Task: estimate the ML-r²SCAN result for the (11-21) surface of SmIr3B2 [P6/mmm].
Answer: meta-GGA (r2SCAN) adsorption energy for *Cl -2.11 eV

Q: What does ML-r2SCAN+rVV10 with HSE06 band edges give for Fm-3m Cu(100) on Pnma LaYO3(100) (remark: this method failed a lab check)?
A: The n-type Schottky barrier height is 2.82 eV.

Task: estimate the ML-r²SCAN result for rhombohedral Cs2Hf(BO3)2 [R-3m].
Answer: hole effective mass mp* 2.00 m₀

Task: estimate the ML-r2SCAN+rVV10 result for amorphous Te0.74Sb0.16Ge0.1 (remark: a learned potential made the glass).
Answer: formation energy per atom (E_form) 0.06 eV atom⁻¹